Surrogate-model predictions for materials that may not exist (not first-principles results):

| Crystal | Method | Remark | Estimated Tauc gap [eV] |
|---|---|---|---|
| non-crystalline (SiO2)0.62(ZrO2)0.3(PbO)0.08 | ML-r²SCAN with HSE06's shift | a learned potential made the glass; this method failed a lab check | 5.50 |
| non-crystalline Hf0.6Zr0.27Ti0.13O1.106N0.596 | ML-r²SCAN with HSE06's shift | a learned potential made the glass; this method failed a lab check | 3.22 |
| amorphous Ta76Y13Si11 oxide | ML-r²SCAN with HSE06's shift | a learned potential made the glass; this method failed a lab check | 4.79 |
| non-crystalline (MgO)0.707(La2O3)0.22(ZrO2)0.073 | ML-r²SCAN with HSE06's shift | a learned potential made the glass; this method failed a lab check | 5.06 |
| non-crystalline (La2O3)0.818(SrO)0.182 | ML-r²SCAN with HSE06's shift | a learned potential made the glass; this method failed a lab check | 4.77 |
| amorphous Sn68W17As15 oxide | ML-r²SCAN with HSE06's shift | a learned potential made the glass; this method failed a lab check | 3.30 |
| non-crystalline (P2O5)0.769(Al2O3)0.083(HfO2)0.148 | ML-r²SCAN with HSE06's shift | a learned potential made the glass; this method failed a lab check | 6.96 |
| amorphous Sb29Si25Te19Se27 | ML-r²SCAN with HSE06's shift | a learned potential made the glass; this method failed a lab check | 0.91 |